{"compound": "Pd(111) deposited on VB(101) (CrB type)", "method": "ML-r²SCAN+rVV10", "remark": "this method failed a lab check", "work of separation W_sep [J m⁻²]": 4.32}
{"compound": "AcO(NO₃)", "space_group": "P6̄2c", "method": "ML-r2SCAN", "heat of formation [eV per atom]": -1.77}
{"compound": "In₃AmF₈", "space_group": "C2/m", "method": "ML-HSE06", "predicted E_gap [eV]": 1.27}
{"compound": "GaAs0.3125P0.6875/In0.0625Al0.3125Ga0.625P on GaAs(110)", "method": "ML-HSE06+SOC", "remark": "this method failed a lab check", "CBO (In₀.₀₆₂₅Al₀.₃₁₂₅Ga₀.₆₂₅P relative to GaAs₀.₃₁₂₅P₀.₆₈₇₅) [eV]": -0.03}
{"compound": "interface of β-Al₂O₃ with β-Al₀.₂₅Ga₁.₇₅O₃, coherently strained to (2̄01)-oriented β-Al₁.₅In₀.₂₅Ga₀.₂₅O₃", "method": "an ML model of a dielectric-dependent hybrid+SOC", "remark": "this method failed a lab check", "VBO (β-Al₂O₃ relative to β-Al₀.₂₅Ga₁.₇₅O₃) [eV]": -0.43}
{"compound": "amorphous Si₀.₉Sc₀.₁O₁.₉₅/InGaAs₂ interface", "method": "ML-r²SCAN with hybrid band edges", "remark": "a learned potential made the glass; this method failed a lab check", "electron injection barrier [eV]": 4.66}
{"compound": "interface of Hg₀.₃₇₅Mg₀.₆₂₅Te with CdSe₀.₁₈₇₅Te₀.₈₁₂₅, coherently strained to (001)-oriented CdTe", "method": "ML-HSE06+SOC", "remark": "this method failed a lab check", "CBO (CdSe₀.₁₈₇₅Te₀.₈₁₂₅ relative to Hg₀.₃₇₅Mg₀.₆₂₅Te) [eV]": -0.21}
{"compound": "largely disordered Pt₃Sr on an amorphous Al₂O₃ substrate, with 4.5 interfacial O atoms per nm²", "method": "ML-r2SCAN", "remark": "a learned potential made the glass", "W_sep (unrelaxed) [J m⁻²]": 2.43}